According to ML-r2SCAN with HSE06 band edges, a vacancy on the Sr sublattice (VSr) in SrMgSi₂O₆ (C2/c) (in the growth that favours it most) (remark: further charges may be stable) has a defect formation energy E^f for a mid-gap Fermi level of 0.90 eV. According to ML-DFT-r2SCAN, CaRh₂GaAl (P222) has a K0 of 108 GPa. According to ML-DFT-r2SCAN, the (100) surface of Hf5Zr35Ga12Bi12 (Pa-3) has a surface energy γ of 1.45 J/m^2. According to ML-DFT-r2SCAN, the (100) surface of Ca2Pt3O8 (C2/m) (from the bulk band edges) has a VBM depth below vacuum of 3.02 eV. At the ML-DFT-r2SCAN level, the (20-21) facet of La₃Ga₃Al₂SnO₁₄ (P321) shows a VBM depth below vacuum of 6.04 eV. At the ML-r2SCAN+rVV10 with HSE06 band edges level, antisite Cr on the Se sublattice (CrSe) in silver chromium diselenide (AgCrSe₂) (P-3m1) (remark: further charges may be stable) shows a (+1/0) defect level above the top of the valence band of 0.34 eV. According to ML-r2SCAN with HSE06's shift, a-Zr₀.₇₉Ti₀.₁₁Ca₀.₁O₁.₉ (remark: a learned potential made the glass; this method failed a lab check) has a predicted E_Tauc of 4.60 eV. According to ML-DFT-r2SCAN, the (10-10) facet of MgCuIn (P-62m) has a vacuum work function of 4.01 eV. According to ML-DFT-r2SCAN, a neutral vacancy on the Ir sublattice (VIr) in Ti₃Ir₁₅Pd₂ (P-4m2) (Ir-rich) has a defect formation enthalpy ΔHf of 1.38 eV. According to ML-DFT-HSE06, Cu2V3S6 (Cmc21) has a predicted energy gap of 0.55 eV. According to ML-HSE06 with spin–orbit coupling, the In₀.₈₇₅Ga₀.₁₂₅As₀.₆₂₅P₀.₃₇₅/In₀.₈₁₂₅Al₀.₁₈₇₅As₀.₃₇₅P₀.₆₂₅ heterojunction grown on InP(001) (remark: this method failed a lab check) has a conduction-band edge of In₀.₈₁₂₅Al₀.₁₈₇₅As₀.₃₇₅P₀.₆₂₅ above that of In₀.₈₇₅Ga₀.₁₂₅As₀.₆₂₅P₀.₃₇₅ of 0.35 eV. According to ML-DFT-r2SCAN, LaAu₆Zn₄ (P-6m2) has a predicted energy gap of 0.00 eV. At the ML-r2SCAN+rVV10 with HSE06 band edges level, Sr-site La (LaSr) in Sr₃Al₂As₄ (C2/c) (remark: further charges may be stable) shows a (+1/0) defect level above the top of the valence band of 1.59 eV. At the ML-HSE06 with spin–orbit coupling level, the InₓAl₁₋ₓP (x = 0.1875)/Hg₀.₁₂₅Cd₀.₈₇₅S₀.₄₃₇₅Se₀.₅₆₂₅ heterojunction grown on Zn₀.₈₇₅Cd₀.₁₂₅Se(001) (remark: this method failed a lab check) shows a valence-band edge of In₀.₁₈₇₅Al₀.₈₁₂₅P above that of Hg₀.₁₂₅Cd₀.₈₇₅S₀.₄₃₇₅Se₀.₅₆₂₅ of 0.08 eV. At the ML-r2SCAN+rVV10 level, fluorite-type PtIn₂(110)/cubic Ar(111) (remark: this method failed a lab check) shows a work of separation (WoS) of 0.15 J/m^2. At the ML-r2SCAN with HSE06's shift level, amorphous Zr60Ti27Si13 oxide (remark: a learned potential made the glass; this method failed a lab check) shows a predicted E_Tauc of 4.42 eV. According to ML-DFT-r2SCAN, a-In₀.₅₁Al₀.₄₉O₁.₅ (remark: a learned potential made the glass) has a total dielectric constant (electronic + ionic) of 12.3. At the ML-r2SCAN+rVV10 level, amorphous hafnium aluminum yttrium strontium oxynitride (Al/(Hf+Al+Y+Sr) = 0.2, Y/(Hf+Al+Y+Sr) = 0.14, Sr/(Hf+Al+Y+Sr) = 0.07, N/(N+O) = 0.2) (remark: a learned potential made the glass) shows a volumetric mass density of 7.58 g/cc. According to ML-DFT-r2SCAN, CaZn₇Al₅ (Imm2) has a formation energy from the elements of -0.11 eV/atom. At the ML-DFT-r2SCAN level, a-Ta₀.₄₅Al₀.₃₃La₀.₂₂O₁.₉₅ (remark: a learned potential made the glass) shows a predicted bandgap energy with band tails included of 3.98 eV. At the ML-r2SCAN+rVV10 level, AgBa₂BTe₄ (I-42m) (temperature: 300) shows an isotopically pure average lattice thermal conductivity at 300 K (r2SCAN, BTE) of 0.65 W/(m K). According to ML-r2SCAN, quasi-harmonic to first order, La₅Te₃ (Pnma) has a mean linear thermal expansion coefficient at 300 K from r2SCAN of 12.5 ×10⁻⁶ K⁻¹. At the ML-DFT-r2SCAN level, ordered Ga₂Si₀.₅Ge₀.₅Te (I-42d) shows an εs of 15.3. At the ML-DFT-r2SCAN level, amorphous SiO2/HfO2 with an oxide layer of Tl, at 3.6×10¹⁴ cations/cm² (remark: a learned potential made the glass; this method failed a lab check; the HfO2 is largely crystalline) shows a ΔVt of -1.157 V.